Rough figures, taken from calculations and perturbed at random.

At the approximate HSE06 level, the charge-state transition level (1−/1+) under the CBM for the complex formed by an interstitial Li atom and Hf incorporated on the Si sublattice (Li_i–Hf_Si) in quartz (SiO2) (No. 154) (remark: the host may rearrange around Hf_Si–Li_i(-1)) is 1.6 eV.
Within the approximate r²SCAN approximation, the energy difference, interstitial in the Si interior minus principal interface site for N in place of Ge or Si at the interface of Si on Si0.75Ge0.25(001) (1.66×10¹⁴ per cm²) (remark: another sort of site lies lower; the alloy is an ordered stand-in; a nearly equal site gives another shift) takes the value -0.36 eV.
The approximate r2SCAN+rVV10 with HSE06 band edges data give the conduction band offset Ec(CaFI) − Ec(MoSe2) for 1L-CaFI/1L-MoSe2 as 2.0 eV.
For the complex formed by O incorporated on the S sublattice and O incorporated on the S sublattice (OS–OS) in 2H-WS2, the E_bind (positive if bound) for neutral defects expected from approximate HSE06 is about 0.55 eV.
Turning to the W–vacancy pair moving on the Au sublattice in Au, the approximate r²SCAN highest saddle-point energy for solute jumps amounts to about 1.3 eV.
This section concerns the complex formed by Zn incorporated on the Ga sublattice and Si incorporated on the As sublattice (ZnGa–SiAs) in GaAs (gallium arsenide), whose E_bind (positive if bound) for neutral defects in approximate HSE06 is about 0.0 eV.
For GeS on InSe, the approximate r2SCAN+rVV10 with HSE06 band edges conduction band offset Ec(GeS) − Ec(InSe) is about 1.10 eV.
Modelling La on Ca's site next to O on F's site in CaF2 (Fm-3m) (remark: the host may rearrange around La_Ca–O_F(-2)) with approximate HSE06, one finds that the metastable charge-state transition level (2−/1−) under the CBM is 0.42 eV.
